Estimates, from a fitted model

Columns: ML-estimated bandgap [eV]; ML-estimated bulk modulus [GPa]; ML-estimated thermal conductivity [W m⁻¹ K⁻¹]; ML-estimated formation enthalpy [eV/atom]
lanthanum rhenium copper oxide La₅Re₃CuO₁₆: 0.90 132 1.91 -2.79
Sr2Os2O7: 0.22 150 3.45 -2.01
K₃Al₂As₃N₀.₆O₁₁.₄: 5.02 56 2.01 -2.16
Dy0.96Er0.04VO4: 3.71 133 7.4 -3.19
BaLi₂SiSe₄: 3.21 37.6 1.44 -1.43
ZnTe0.94Se0.06: 2.20 51 7.2 -0.62
tetragonal cesium copper iodide Cs₃Cu₂I₇ (No. 139): 1.76 10.6 0.406 -1.05
strontium lead selenide Sr₀.₂₁Pb₀.₇₉Se: 0.70 51 0.97 -0.84
CsZr1.42Te0.58O6: 3.96 101 1.63 -2.62
Be₃Al₂Ge₆O₁₈: 6.54 154 7.6 -2.46
KTbAs₂S₇: 2.28 23.5 0.92 -0.83
Mg0.63Zn0.37O: 5.35 160 6.8 -2.63
Pr₂NBr₃: 3.24 39.7 1.19 -2.15
Li₀.₅SiHg₀.₀₃Pb₁.₇₂S₄: 2.21 35.2 0.65 -0.75
P4/nmm LaMgAsO: 1.87 74 4.21 -2.28
CrH₉C₃Cl₃: 3.49 12.1 1.99 -0.38